ML estimates for possibly hypothetical materials (not calculations):

Q: What does ML-r2SCAN+rVV10 give for amorphous In0.16As0.15S0.69 (remark: a learned potential made the glass)?
A: The mass density (ρ) is 3.34 g/cm³.

Q: What does ML-r2SCAN+rVV10 give for amorphous Ti85Ni15 oxide (remark: a learned potential made the glass)?
A: The mass density (ρ) is 4.10 g/cm³.